# Estimates from a network trained on simulations for materials that may not exist (not first-principles results)

When PtSr14V (P4/mmm, no. 123) is calculated with ML-r2SCAN, the charge-current spin polarization Pj is -5 %.
We ran ML-r2SCAN on Ta2CuBa3O9 (P-3m1, no. 164) and found that its r2SCAN Eg w/o SOC is 0.99 eV.